SrBi2Ta2O9 (Cmc21) was studied in ML-r²SCAN+rVV10 and r²SCAN, where its mean longitudinal polar phonon equals 64.8 meV.
Within ML-r2SCAN, Bi2In4Se9 (P-3c1, No. 165) is found to have a mean longitudinal polar phonon of 22.3 meV.
Within ML-r2SCAN, Mg2BeTe3 (Imm2, No. 44) is found to have a mean longitudinal polar phonon of 40.0 meV.
Y4TiSi2O9F6 (Cmcm, No. 63) was studied in ML-r2SCAN, where its mean longitudinal polar phonon equals 68.1 meV.
Within ML-r²SCAN+rVV10 and r²SCAN, TeSO2F4 (C2/m, No. 12) is found to have a mean longitudinal polar phonon of 45.4 meV.
Within ML-r²SCAN+rVV10 and r²SCAN, ZnSnGe2F8 (Pccm, No. 49) is found to have a mean longitudinal polar phonon of 38.3 meV.
Within ML-r2SCAN, Rb2UGeO6 (P42/m) is found to have a mean longitudinal polar phonon of 43.1 meV.
Within ML-r2SCAN, Ba2Al6O11 (Pnnm, No. 58) is found to have a mean longitudinal polar phonon of 53.6 meV.
ordered Mg0.25Zn0.75Se (P-43m, No. 215) was studied in ML-r²SCAN+rVV10 and r²SCAN, where its mean longitudinal polar phonon equals 32.3 meV.
CuMgInTe3 (Cm, No. 8) was studied in ML-r²SCAN+rVV10 and r²SCAN, where its mean longitudinal polar phonon equals 24.2 meV.
Within ML-r2SCAN, KBaAs3O9 (P-6c2, No. 188) is found to have a mean longitudinal polar phonon of 42.7 meV.
ordered MgTe0.75S0.25 (Pmn21, No. 31) was studied in ML-r²SCAN+rVV10 and r²SCAN, where its mean longitudinal polar phonon equals 38.7 meV.
Within ML-r2SCAN, pyrite-type zinc disulfide is found to have a mean longitudinal polar phonon of 29.2 meV.
AgPd(BF4)F2 (P1, No. 1) was studied in ML-r2SCAN, where its mean longitudinal polar phonon equals 32.2 meV.
Ba2LaPaO6 (C2/m, No. 12) was studied in ML-r2SCAN, where its mean longitudinal polar phonon equals 55.8 meV.
C6H12Cl2GeSe2 (Cmc21, No. 36) was studied in ML-r²SCAN+rVV10 and r²SCAN, where its mean longitudinal polar phonon equals 17.6 meV.
Ca4SeSO2 (P1, No. 1) was studied in ML-r²SCAN+rVV10 and r²SCAN, where its mean longitudinal polar phonon equals 46.2 meV.
Ca9CrW2N12 (C2/c, No. 15) was studied in ML-r2SCAN, where its mean longitudinal polar phonon equals 55.8 meV.
CaPtS3 (Cmcm) was studied in ML-r2SCAN, where its mean longitudinal polar phonon equals 27.6 meV.
Mg4As6P6N6O (Cm, No. 8) was studied in ML-r2SCAN, where its mean longitudinal polar phonon equals 63.6 meV.
MgHfN2 (Pnma, No. 62) was studied in ML-r2SCAN, where its mean longitudinal polar phonon equals 76.4 meV.
Within ML-r2SCAN, BeZnP4O12 (R3, No. 146) is found to have a mean longitudinal polar phonon of 79.5 meV.
Within ML-r2SCAN, LiCuGa2Te4 (I-4, No. 82) is found to have a mean longitudinal polar phonon of 26.4 meV.
Ra2ZnP2 (Ibam) was studied in ML-r²SCAN+rVV10 and r²SCAN, where its mean longitudinal polar phonon equals 28.6 meV.
Within ML-r2SCAN, La2AgAlS5 (Cmc21, No. 36) is found to have a mean longitudinal polar phonon of 30.8 meV.
Within ML-r²SCAN+rVV10 and r²SCAN, CaYCuTe2Se (Cmcm, No. 63) is found to have a mean longitudinal polar phonon of 23.1 meV.
Within ML-r2SCAN, MgBe4N4 (R-3m) is found to have a mean longitudinal polar phonon of 94.7 meV.
Within ML-r²SCAN+rVV10 and r²SCAN, Ga4GeP2Se (I-42m, No. 121) is found to have a mean longitudinal polar phonon of 35.8 meV.
Be2Zn2Se3S (R3m, No. 160) was studied in ML-r²SCAN+rVV10 and r²SCAN, where its mean longitudinal polar phonon equals 46.4 meV.
DyBeP3O10 (P21/c, No. 14) was studied in ML-r2SCAN, where its mean longitudinal polar phonon equals 70.9 meV.
Within ML-r²SCAN+rVV10 and r²SCAN, KPrGeSe4 (P21, No. 4) is found to have a mean longitudinal polar phonon of 20.0 meV.
La8MgHf4O20 (P-1, No. 2) was studied in ML-r2SCAN, where its mean longitudinal polar phonon equals 60.3 meV.